Y2Au6In (P-3m1, No. 164)
functional: ML-r2SCAN meta-GGA
B_0: 109 GPa